ML estimates for materials that may not exist (not calculations):

We ran ML-DFT (r2SCAN) on TlLi2PO4 [I-42m] and found that its electronic permittivity by r2SCAN is 3.42.

We ran ML-DFT (r2SCAN) on MgMn2Pt3 [P4/mmm] and found that its predicted band gap is 0.00 eV.

We ran ML-DFT (r2SCAN) on monoclinic Ga$_{16}$RhSn$_7$O$_{32}$ [Cm] and found that its hole mass is 15.1 m_e.

We ran ML-r2SCAN+rVV10 on a (110)-oriented surface of orthorhombic La$_2$PbSnPo$_3$Te [Pmmm] and found that its surface energy is 0.50 J/m2.

When hexagonal Ba$_2$Se$_2$ [P6$_3$/mmc] is calculated with ML-GW (G0W0 from r2SCAN), the predicted band gap is 3.52 eV.

We ran ML-DFT (r2SCAN) on a pair of Ga_Zr and Zr_Ga antisite defects in rhombohedral Zr$_5$Ga$_2$C$_3$ [R$\bar{3}$m] (charge: 0) and found that its energy to exchange two nearby atoms is 4.68 eV.

We ran an ML model of a dielectric-dependent hybrid with spin–orbit coupling on the LaGa$_x$Sc$_{1-x}$O$_3$ (x = 0.5)/silver tantalate heterojunction, (001) orientation, at the in-plane lattice constant of BiIn$_{0.5}$Sc$_{0.5}$O$_3$ (remark: this method failed a lab check) and found that its hole barrier from the first layer into the second is -0.62 eV.

We ran ML-DFT (r2SCAN) on monoclinic MgBeHgTe$_3$ [P2/c] and found that its electronic permittivity by r2SCAN is 7.60.

When rhombohedral ZrTi$_3$Co$_6$Si$_4$ [R3m] is calculated with ML-DFT-PBEsol, the resistivity at 300 K is 111 μΩ cm.

When La-As-Mg metallic glass (27 at.% As and 16 at.% Mg, balance La) is calculated with ML-r2SCAN+rVV10 (remark: a learned potential made the glass), the density is 5.65 g/cm³.

We ran ML-DFT (r2SCAN) on amorphous Co75P20Zr5 (remark: a learned potential made the glass; the modulus is about 15% above a fully relaxed glass's) and found that its Young's modulus is 164 GPa.

When triclinic Rh$_2$FSbS$_4$ [P1] is calculated with ML-r2SCAN+rVV10, the bulk modulus is 65 GPa.